Approximate values from a learned model for materials that may not exist (not first-principles results):

1. TlCeSe2 (space group R-3m), neutral Se vacancy, Se-rich: ML-DFT (r2SCAN) formation energy 4.20 eV